A fitted model's guesses for materials that may not exist:

Calculations on the junction between β-Ga1.75In0.25O3 and β-Ga0.75Al1.25O3 on a (001) β-Al0.5In0.5GaO3 substrate with an ML model of a dielectric-dependent hybrid with spin–orbit coupling (remark: this method failed a lab check) yield a valence band offset ΔEv (positive if lower in β-Al1.25Ga0.75O3) of 0.2 eV.
Calculations on the junction between β-Al0.5In0.25Ga1.25O3 and β-In0.5Al1.5O3 on a (−201) β-Ga2O3 substrate with an ML model of a dielectric-dependent hybrid with spin–orbit coupling (remark: this method failed a lab check) yield a valence band offset ΔEv (positive if lower in β-Al1.5In0.5O3) of 0.2 eV.
Calculations on the junction between β-Ga1.75In0.25O3 and β-In0.5Al0.5GaO3 on a (001) β-AlGaO3 substrate with an ML model of a dielectric-dependent hybrid with spin–orbit coupling (remark: this method failed a lab check) yield a valence band offset ΔEv (positive if lower in β-Al0.5In0.5GaO3) of -0.2 eV.
Calculations on the junction between CaTi0.75Sn0.25O3 and LaScO3 on a (001) NdScO3 substrate with an ML model of a dielectric-dependent hybrid with spin–orbit coupling (remark: this method failed a lab check) yield a valence band offset ΔEv (positive if lower in LaScO3) of -0.1 eV.
Calculations on the junction between AgTaO3 and Y0.5La0.5ScO3 on a (001) SrTiO3 substrate with an ML model of a dielectric-dependent hybrid with spin–orbit coupling (remark: this method failed a lab check) yield a valence band offset ΔEv (positive if lower in La0.5Y0.5ScO3) of 0.7 eV.
With an ML model of a dielectric-dependent hybrid with spin–orbit coupling, we obtain for β-Al1.5In0.5O3/β-AlIn0.5Ga0.5O3 on β-Al0.5In0.25Ga1.25O3(−201) (remark: this method failed a lab check) a valence band offset ΔEv (positive if lower in β-AlIn0.5Ga0.5O3) of -0.3 eV.
Calculations on the junction between SrTi0.5Hf0.5O3 and Sr0.5Ba0.5TiO3 on a (001) SrTiO3 substrate with an ML model of a dielectric-dependent hybrid with spin–orbit coupling (remark: this method failed a lab check) yield a valence band offset ΔEv (positive if lower in Ba0.5Sr0.5TiO3) of -0.6 eV.
Calculations on the junction between β-Al0.5In0.25Ga1.25O3 and β-In0.5Al1.5O3 on a (001) β-Al0.75Ga1.25O3 substrate with an ML model of a dielectric-dependent hybrid with spin–orbit coupling (remark: this method failed a lab check) yield a valence band offset ΔEv (positive if lower in β-Al1.5In0.5O3) of 0.3 eV.
With an ML model of a dielectric-dependent hybrid with spin–orbit coupling, we obtain for the junction between BiLuO3 and Sr0.5Ba0.5HfO3 on a (001) SrTiO3 substrate (remark: this method failed a lab check) a valence band offset ΔEv (positive if lower in Ba0.5Sr0.5HfO3) of 1.5 eV.
With an ML model of a dielectric-dependent hybrid with spin–orbit coupling, we obtain for β-Al1.25Lu0.5Ga0.25O3/β-In0.5Ga1.5O3 on β-Al0.75Ga1.25O3(010) (remark: this method failed a lab check) a valence band offset ΔEv (positive if lower in β-In0.5Ga1.5O3) of 0.0 eV.
With an ML model of a dielectric-dependent hybrid with spin–orbit coupling, we obtain for the junction between AgNbO3 and PbSn0.5Zr0.5O3 on a (001) PrScO3 substrate (remark: this method failed a lab check) a valence band offset ΔEv (positive if lower in PbZr0.5Sn0.5O3) of 0.1 eV.
Calculations on the junction between β-Al1.5In0.25Ga0.25O3 and β-Ga1.25Al0.75O3 on a (010) β-Al0.5Ga1.5O3 substrate with an ML model of a dielectric-dependent hybrid with spin–orbit coupling (remark: this method failed a lab check) yield a valence band offset ΔEv (positive if lower in β-Al0.75Ga1.25O3) of -0.2 eV.